EuPdTl2 [Cmcm] / ML-r²SCAN / cohesive energy per atom with spin-orbit coupling (SOC): 2.92 eV per atom